Provenance: each value below was estimated by a machine-learned model emulating the named method, and none was calculated or measured. Some random noise has been added.

Within surrogate HSE06, the pair dissociation energy (energy needed to split the neutral pair into isolated neutral defects) for the nearest-neighbour configuration of Sr occupying one Ge site and a single Ni interstitial in Ge comes to about 2.0 eV.
The surrogate r2SCAN value of the relaxed interfacial work of separation for W(110) on Ti-ended Ti5Si3(0001) (Mn5Si3 structure) with 1/2 ML of C trapped beneath the film (remark: not checked against measurements) is 3.7 J/m².
In the case of a pair of adjacent defects in BAs (F-43m) comprising H at a site normally held by As and Zn substituting for B, the pair dissociation energy (energy needed to split the neutral pair into isolated neutral defects) from surrogate HSE06 is 1.9 eV.
At the surrogate r2SCAN level, the segregation energy (negative when the best interface site is more stable than a site inside the semiconductor) for W on Si(110) with Al on the Si sublattice at the interface (remark: an idealized interface) is about -0.8 eV.
For reference, the surrogate r2SCAN relaxed separation energy per unit area for the Ru(0001)/spinel-type MgGa2O4(001) boundary decorated with H at an areal density of 13.0 nm^-2 (remark: not checked against measurements) is 0.1 J/m².
Turning to S on the N sublattice paired with the Bi_N substitutional defect at nearest-neighbour distance in GaN (P63mc) (remark: all defects neutral), the surrogate HSE06 defect-defect binding energy amounts to 0.0 eV.
For the defect-defect binding energy of the nearest-neighbour pair of the H_i defect and an extra Sc atom between lattice sites in SiGe, ordered as zinc blende (the real alloy is random) (remark: all defects neutral), surrogate HSE06 yields 1.9 eV.
As for the Sr_Si substitutional defect and a single Ta interstitial side by side in β-Si3N4, the association energy (energy released on pairing, with all species neutral) with surrogate HSE06 comes out at about 9.5 eV.
For the pair binding energy of Al2O3 (R-3c) containing Se at a site normally held by O and a single O vacancy as nearest neighbours (remark: all defects neutral), surrogate HSE06 yields 0.05 eV.
Within surrogate HSE06, the attachment energy (one extra neutral interstitial joining a neutral cluster, positive if bound) for Si containing the Ta interstitial attached to a cluster of one Sn substituted next to a vacancy comes to about 2.4 eV.
Modelling Cd(0001) bonded to HfC(001) (rock salt structure) with 9.3 atoms of N per square nanometre in between (remark: not checked against measurements) with surrogate r2SCAN, one finds that the relaxed adhesion energy (work per area to split the interface, minimized over which surface keeps the impurity) is about 0.5 J/m².
Here the relaxed adhesion energy (work per area to split the interface, minimized over which surface keeps the impurity) for Cr(110)/rock salt-type TaN(110) with B at an areal density of 7.3 nm^-2 between film and substrate (remark: not checked against measurements) is given by surrogate r2SCAN as 4.40 J/m2.
The surrogate r2SCAN data give the relaxed film-substrate work of separation for a film of Hf(0001) on Fe2P-type Pd2Si(11-21) with an amount of O equivalent to 3/4 ML at the interface (remark: not checked against measurements) as 1.8 J/m².
System: substitutional Hf on the Ti site and an interstitial Mo atom on neighbouring sites in rutile TiO2; functional: surrogate HSE06; neutral binding energy (referenced to the two isolated neutral defects, positive if pairing is favoured): 0.7 eV.
Within surrogate r2SCAN+rVV10, the interfacial work of separation for an overlayer of Sb(0001) on cubic perovskite-type KMgF3(110) with 12.8 H atoms per square nanometre at the buried interface (remark: this method failed a lab check: a work of adhesion's change between two substrates) comes to 0.23 J/m².
Modelling the Sn(100)/Mo-ended Mo2B(001) (CuAl2 structure) boundary decorated with O at 1/3 monolayer coverage (remark: not checked against measurements) with surrogate r2SCAN, one finds that the work of separation is 1.2 J/m2.
For the Li(110)/Nb-ended aluminium diboride-type NbB2(0001) junction incorporating H at 0.70 monolayer coverage (remark: not checked against measurements), the surrogate r2SCAN relaxed film-substrate work of separation is about 1.9 J/m².
